Rough figures, taken from calculations and perturbed at random.

Approximate DFT-HSE06 puts the E(0/-) - E_VBM for the point defect Ga(Ge) in argutite (GeO2) at about 0.52 eV.
Going by approximate DFT-r2SCAN, the E(+/-) - E_VBM for a nearest-neighbor Sc(Hf)–C(O) pair in ordered Hf0.5Zr0.5O2 (Pc, monoclinic, ordered mixed crystal) should be about 2.1 eV.
Our approximate dielectric-dependent hybrid with spin–orbit coupling estimate of the ΔE_c (PbTiO3 relative to La0.5Bi0.5Al0.25Sc0.75O3) for the interface of La0.5Bi0.5Al0.25Sc0.75O3 with PbTiO3, strained to PbTiO3 (001) (remark: this method failed a lab check: barrier for electrons) is about -1.08 eV.
Entry for a nearest-neighbor Sn(Ga)–F(O) pair in beta-Ga2O3: approximate PBE0 E(2+/0) - E_VBM = 3.87 eV.
[approximate DFT-HSE06] The highest transition-state energy among solute hops for the F–vacancy pair moving on the O sublattice in ZrSiO4 (I4_1/amd, tetragonal, zircon-type, charge state +1) (remark: At the highest saddle the closed shell isn't the lowest electronic state) is 3.7 eV.
For a nearest-neighbor Be(B)–Be(B) pair in zinc-blende BAs, approximate DFT-HSE06 gives the E_CBM - E(-/2-) as about 1.63 eV.
Going by approximate DFT-r2SCAN, the E(solute at interface) − E(solute in bulk Si0.5Ge0.5) for interstitial O at the Si0.5Ge0.5/Si(111) interface (1.95 x 10^14 cm^-2) (remark: the alloy is an ordered stand-in) should be 0.0 eV.
The value we adopt for the approximate DFT-r2SCAN segregation energy at the most favorable site of hydrogen in rhodium at 750 K is about -0.3 eV.
With approximate r2SCAN (VASP, relaxed), the Φ_Bn shift for the Al-doped a-Ti0.33(Si,Ge)0.67/Si0.5Ge0.5 contact (sample 4, dopant on Ge site 3 in plane 3, with 3 Ge and 1 Si neighbors) is 0.42 eV.
Entry for a nearest-neighbor Zr(In)–Zr(In) pair in bixbyite In2O3: approximate DFT-HSE06 pair binding energy (positive means attraction) for neutral defects = about -0.16 eV.
Method: approximate DFT-HSE06; property: pair binding energy (positive means attraction) for neutral defects; structure: a nearest-neighbor V(Ga)–Hf(In) pair in InGaZnO4 (P2/m, monoclinic, ordered mixed crystal) (remark: Hf_In–v_Ga can rearrange into a lower defect; the host may rearrange around v_Ga(0); v_Ga can rearrange into a lower defect); value: about 1.7 eV.
If you need the metastable E_CBM - E(0/-) for a nearest-neighbor V(O)–N(O) pair in beta-Ga2O3 (C2/m, monoclinic), approximate DFT-HSE06 gives about 0.9 eV.
What does approximate DFT-HSE06 give for the metastable E_CBM - E(2+/+) of O on As's site next to interstitial H in zinc-blende AlAs (F-43m)? 1.3 eV.
Next is a nearest-neighbor O(N)–C(N) pair in BN (F-43m, cubic) (remark: at or just beyond a band edge in HSE06), where approximate PBE0 puts the E(0/2-) - E_VBM at about 6.02 eV.
With approximate DFT-HSE06, the E(+/0) - E_VBM for a nearest-neighbor S(O)–Ge(Si) pair in α-quartz SiO2 (P3_221, trigonal) is about 1.7 eV.
Going by approximate DFT-HSE06, the metastable E_CBM - E(0/-) for the point defect H(i) in rhombohedral perovskite LaAlO3 should be 1.86 eV.
The approximate r2SCAN+rVV10 with HSE06 band edges value of the barrier height Φ_Bp for a cubic YZn(111)/rhombohedral SmSI(0001) Schottky contact (remark: this method failed a lab check: a barrier's change between two metals on one substrate; 4f levels left out) is about 2.88 eV.
